Machine-learning estimates, not calculations

| formula | symmetry | system | theory | remark | result |
|---|---|---|---|---|---|
| zinc-blende GaP | F-43m | nearest-neighbor pair of a Li_Ga substitution and a F atom occupying a P site | ML-estimated HSE06 | shallow levels aren't counted | E(0/-1) − E_VBM 1.68 eV |
| quartz-type GeO2 | - | single In atom replacing Ge immediately neighbouring one P atom in place of a host Ge atom | surrogate HSE06 | - | binding energy, neutral complex from neutral partners 5.42 eV |
| 4H-SiC | - | Ge on C's site next to P on C's site | estimated HSE06 | - | binding energy with the Fermi level at mid-gap -0.13 eV |
| wurtzite AlN | - | As_Al-Ge_Al pair | ML-estimated HSE06 | - | binding energy (positive if they attract) (As_Al(+2) + Ge_Al(+1) → As_Al–Ge_Al(+3)) -1.11 eV |